Calculated results with some random noise added

rutile GeO2, As diffusing interstitially, triply positive by approximate HSE -> migration barrier Em in the [0 1 0] direction 1.74 eV